Th6Ta4Mn23CrSn in Pmn21 was studied in ML-r2SCAN, where its site magnetic moment (max.) equals 3.62 Bohr magnetons.
Within ML-r2SCAN, Li$_4$MnAl$_4$BiSb in F$\bar{4}$3m is found to have a magnetization M of 0.001 μB per atom.
YTi$_2$Nb$_3$Si$_4$Ge$_2$ in I4mm was studied in ML-r2SCAN, where its minimum unscreened plasma frequency equals 1.93 eV.
Sc$_3$VB$_7$ in P6$_3$/mmc was studied in ML-r2SCAN, where its bulk resistivity times mean free path along the axis where the product is largest equals 32.2 ×10⁻¹⁶ Ω m².